1. tetragonal AgBa11LuNa3S16 (P-4), (110) slab: ML-r²SCAN surface energy γ 0.44 J m-2
2. tetragonal Ge3Sc5 (I4/mcm): ML-r²SCAN orientation-averaged linear expansion coefficient α(300 K) 11.9 10⁻⁶/K
3. monoclinic NbO12Sm2Sn2Ta (Cm): ML-HSE06 (remark: without LO-TO splitting) highest Γ-point phonon frequency 837 cm⁻¹
4. cubic ZnAl2O4(100)/cubic LiF(100) interface: ML-r²SCAN+rVV10 with HSE06 band edges valence band discontinuity ΔEv (positive if higher in ZnAl2O4) 1.26 eV
5. amorphous Ge25Te8Se67: ML-r²SCAN with HSE06's shift (remark: a learned potential made the glass; this method failed a lab check) predicted Tauc band gap 1.55 eV
6. orthorhombic Ba3OSn (Imma), (011) slab: ML-r²SCAN surface energy γ 0.60 J m-2
7. orthorhombic CrMo2O8Pd (Cmmm), (010) slab: an ML model of the study of adsorption in HSE06 (starting from r²SCAN's structures) HSE06 adsorption energy of H -0.82 eV
8. triclinic Sn8CAs7HSe31 (P1), (001) slab: ML-r²SCAN+rVV10 surface energy γ 0.21 J m-2
9. monoclinic IrPd2Ti2 (Pm): ML-r²SCAN bulk modulus B0 194 GPa
10. interface of Ba0.5Ca0.5TiO3 with LaScO3, pseudomorphic on Ba0.5Ca0.5TiO3(001): an ML model of a dielectric-dependent hybrid with spin–orbit coupling (remark: this method failed a lab check) valence band discontinuity ΔEv (positive if higher in Ba0.5Ca0.5TiO3) 0.10 eV
11. Re/CdS(0001) metal-semiconductor junction: ML-r²SCAN specific interfacial energy 1.08 J m-2
12. K0.5Na0.5TaO3/KTa0.75Nb0.25O3 on NdScO3(001): an ML model of a dielectric-dependent hybrid with spin–orbit coupling (remark: this method failed a lab check) conduction band discontinuity ΔEc (positive if higher in KTa0.75Nb0.25O3) -0.36 eV
13. a-Ge14As8Te39S39 (at.%): ML-r²SCAN+rVV10 (remark: a learned potential made the glass) Young modulus 17.2 GPa
14. rhombohedral Ca4GaKO32Ti13 (R-3m), interstitial H: ML-HSE06 (remark: further charges may be stable) donor level (+/0) above Ev 3.77 eV
15. CsSrTaS4 (P21/m), interstitial H, in the growth that favours it most: ML-r²SCAN+rVV10 with HSE06 band edges (remark: further charges may be stable) defect formation energy E^f for a mid-gap Fermi level 1.56 eV
16. triclinic As4O20Si3 (P-1), (10-2) slab, from the bulk band edges: ML-HSE06 valence band maximum below the vacuum level 9.69 eV
17. Lu5Si3/3C-SiC(110) metal-semiconductor junction: ML-r²SCAN specific interfacial energy 1.99 J m-2
18. monoclinic Cl5RbSnZn (C2/c), interstitial Rb diffusion, ion charge: 1, path: the easiest: ML-HSE06 on a learned potential's paths migration barrier Em 0.27 eV
19. YOCl bilayer: ML-r²SCAN+rVV10 (remark: this method failed a lab check) separation energy per unit area 0.266 J m-2
20. tetragonal PtSrTi (P4/nmm), (103) slab: ML-r²SCAN vacuum work function 2.94 eV
21. crystalline WCr/amorphous HfSiO4 interface: ML-r²SCAN (remark: a learned potential made the glass; this method failed a lab check) Φm,eff 4.33 eV
22. HgCdSeS (R3m), La on Hg's site: ML-r²SCAN+rVV10 with HSE06 band edges (remark: further charges may be stable) donor level (+/0) above Ev 0.65 eV
23. amorphous YO0.91N0.39/Si interface: ML-r²SCAN with hybrid band edges (remark: a learned potential made the glass; this method failed a lab check) conduction band offset (Y1O0.91N0.39 relative to Si) 0.98 eV
24. Zn3In3GaRu5 (I4): ML-r²SCAN ħω_p 3.05 eV